Estimated by a model fitted to DFT

Compound & Symmetry & System & Method & Result \\
\hline
calcium fluoride (CaF$_{2}$) & Fm-3m & Y–vacancy defect pair (Y$_{\mathrm{Ca}}$–V$_{\mathrm{Ca}}$) & ML-HSE & binding energy of the complex for Y$_{\mathrm{Ca}}^{+1}$ + V$_{\mathrm{Ca}}^{-1}$ ⇌ (Y$_{\mathrm{Ca}}$-V$_{\mathrm{Ca}}$)$^{0}$ (positive means attraction) 0.59 eV \\
hafnium oxide (HfO$_{2}$) & Pca2$_{1}$ & Nb–F defect pair (Nb$_{\mathrm{Hf}}$–F$_{\mathrm{i}}$) & ML-estimated HSE & binding energy of the complex for Nb$_{\mathrm{Hf}}^{-4}$ + F$_{\mathrm{i}}^{-1}$ ⇌ (Nb$_{\mathrm{Hf}}$-F$_{\mathrm{i}}$)$^{-5}$ (positive means attraction) -0.13 eV \\
3C-SiC & F-43m & C on Si's site next to Co on C's site & ML-estimated HSE & binding energy of the complex for C$_{\mathrm{Si}}^{0}$ + Co$_{\mathrm{C}}^{0}$ ⇌ (C$_{\mathrm{Si}}$-Co$_{\mathrm{C}}$)$^{0}$ (positive means attraction) 2.23 eV \\
monoclinic zirconia & P2$_{1}$/c & Ca–Fe defect pair (Ca$_{\mathrm{Zr}}$–Fe$_{\mathrm{Zr}}$) & estimated HSE & binding energy of the complex for Ca$_{\mathrm{Zr}}^{0}$ + Fe$_{\mathrm{Zr}}^{-1}$ ⇌ (Ca$_{\mathrm{Zr}}$-Fe$_{\mathrm{Zr}}$)$^{-1}$ (positive means attraction) 0.81 eV \\